# Output of a DFT surrogate for real and hypothetical materials

compound  symmetry  case  functional  remark  result
Tl(0001) bonded to wurtzite-structured BeO(11−20)  -  -  ML-r2SCAN+rVV10  this method failed a lab check  equilibrium contact angle 104 degrees
Y5RhAl4  P4/mmm, #123  -  ML-DFT (r2SCAN)  -  elastic modulus c33 92 GPa
Fe4Cu2OsO10  R3, #146  -  ML-r2SCAN+U  -  spontaneous magnetization 0.333 T
scandium disilicate  Fd-3m, #227  Zr_Sc center  ML-r2SCAN with HSE06 band edges  further charges may be stable  acceptor level (-/0) below Ec 0.52 eV